Estimates, from a fitted model

Columns: ML-estimated formation enthalpy [eV/atom]; ML-estimated total thermal conductivity [W m⁻¹ K⁻¹]; ML-estimated mean atomic volume [Å³]
V8Co0.1W0.9 is -0.04, 22.8, 13.96
FeGeSe2 is -0.35, 2.93, 20.8
TiNi8 is -0.22, 46.1, 11.27
SnNi2Ga is -0.33, 33.0, 14.07
Fe5Sr3Ge10 is -0.33, 3.07, 18.38
Cd2N6 (P21/c) is 0.53, 2.87, 14.74
Hg3Sn3Zr5Ce is -0.56, 4.82, 22.5
Na3P3Mo is -0.48, 2.36, 22.7
Cd2Yb is -0.35, 30.4, 25.6
CuAsO2 is -1.0, 2.14, 13.72
ZnKH3 is -0.24, 2.79, 15.17
RuSn3 is -0.18, 6.8, 21.5
WLi3N3 is -0.76, 4.69, 11.48
Y2AgAu2 is -0.70, 22.0, 21.8
Pd3Li (P63/mmc) is -0.28, 53, 14.12
Zn2EuB2As4 is -0.41, 3.72, 19.36